Machine-learning estimates, not calculations

| compound | theory | remark | work of separation [J m⁻²] |
|---|---|---|---|
| cubic Laves phase MgCu<sub>2</sub>(110)/hexagonal CdSe(11-20) | ML-r²SCAN+rVV10 | this method failed a lab check: work of separation | 1.38 |
| ζ-Fe2N-type V<sub>2</sub>C(010)/α-Ga(001) | ML-r²SCAN+rVV10 | - | 3.27 |
| bcc Cs(110)/CsCl-type ErMg(100) | ML-r²SCAN+rVV10 | - | 0.59 |
| Pnma MoGe2(100) on Pm-3m LaCd(110) | ML-r²SCAN+rVV10 | - | 2.52 |
| P63/mmc Co(10-11) on R-3c Ga2O3(10-11) | ML-r²SCAN+rVV10 | this method failed a lab check: work of separation | 2.2 |
| cubic Mo<sub>3</sub>Ge(110)/tetragonal BaTe<sub>2</sub>(112) | ML-r²SCAN+rVV10 | this method failed a lab check: work of separation | 2.5 |
| hexagonal NbSi<sub>2</sub>(10-10)/orthorhombic LaRh(010) | ML-r²SCAN+rVV10 | - | 2.83 |
| β-Co(100)/orthorhombic Cu<sub>2</sub>ZnSiS<sub>4</sub>(010) | ML-r²SCAN+rVV10 | this method failed a lab check: work of separation | 1.39 |
| Fm-3m Pd(100) on Fd-3m ZnRh2O4(100) | ML-r²SCAN+rVV10 | this method failed a lab check: work of separation | 2.14 |
| MoSi<sub>2</sub>(001) covered by Fe(110) | ML-r²SCAN+rVV10 | this method has passed no lab check, and failed one on pairs that react | 4.27 |
| Pm-3m VIr3(111) on P6/mmm TiB2(0001) | ML-r²SCAN+rVV10 | - | 6.37 |
| hexagonal Sc<sub>5</sub>Ge<sub>3</sub>(10-11)/orthorhombic TiGe<sub>2</sub>(111) | ML-r²SCAN+rVV10 | - | 2.29 |
| hexagonal Re(0001)/hexagonal Ru(10-11) | ML-r²SCAN+rVV10 | - | 6.17 |
| trigonal CaO<sub>2</sub>H<sub>2</sub>(0001)/tetragonal La<sub>2</sub>O<sub>2</sub>Te(101) | ML-r²SCAN+rVV10 | - | 0.72 |
| P63/mmc TaS2(0001) on Fm-3m Ag(100) | ML-r²SCAN+rVV10 | - | 1.4 |
| monoclinic Ni<sub>3</sub>Sn<sub>4</sub>(100)/CrB-type NiB(010) | ML-r²SCAN+rVV10 | - | 2.76 |
| cubic ZrN(100)/cubic Mg<sub>2</sub>Si(111) | ML-r²SCAN+rVV10 | this method failed a lab check: work of separation | 1.11 |
| face-centered cubic Al(110)/chalcopyrite CuInTe<sub>2</sub>(001) | ML-r²SCAN+rVV10 | this method failed a lab check: work of separation | 0.96 |
| I-42m Zr3GeO8(001) on P2/c ScNbO4(110) | ML-r²SCAN+rVV10 | - | 1.36 |
| P-3m1 MgBr2(0001) on R3m KBrO3(11-20) | ML-r²SCAN+rVV10 | - | 0.18 |
| hexagonal NbSi<sub>2</sub>(0001)/tetragonal InGaAs<sub>2</sub>(001) [zincblende (100)] | ML-r²SCAN+rVV10 | this method failed a lab check: work of separation | 1.67 |
| cubic RuAl(100)/cubic TaIr<sub>3</sub>(100) | ML-r²SCAN+rVV10 | - | 6.32 |
| L12 ThRh<sub>3</sub>(100)/cubic InP(110) | ML-r²SCAN+rVV10 | this method failed a lab check: work of separation | 3.97 |
| B2 SmRh(110)/cubic TmAu(110) | ML-r²SCAN+rVV10 | - | 2.81 |
| Na<sub>2</sub>O(111) covered by Pd(001) | ML-r²SCAN+rVV10 | this method failed a lab check: a work of adhesion's change between two substrates | 0.75 |
| hexagonal Co(0001)/hexagonal Be(10-11) | ML-r²SCAN+rVV10 | - | 4.79 |
| tetragonal BaNb<sub>4</sub>O<sub>6</sub>(001)/orthorhombic PtGe<sub>2</sub>(110) | ML-r²SCAN+rVV10 | - | 1 |
| monoclinic BiO<sub>2</sub>(100)/orthorhombic AlGaN<sub>2</sub>(100) [wurtzite (11-20)] | ML-r²SCAN+rVV10 | - | 1.72 |
| Fm-3m Ir2P(100) on P63/mmc Ti3SiC2(0001) | ML-r²SCAN+rVV10 | - | 6.53 |
| trigonal SiTe<sub>2</sub>(0001)/cubic Si(111) | ML-r²SCAN+rVV10 | this method failed a lab check: work of separation | 1.65 |
| orthorhombic PtSi(101)/tetragonal CdSiAs<sub>2</sub>(110) | ML-r²SCAN+rVV10 | this method failed a lab check: work of separation | 1.68 |
| Mn5Si3-type Ti<sub>5</sub>Si<sub>3</sub>(0001)/hexagonal Re(0001) | ML-r²SCAN+rVV10 | - | 5.02 |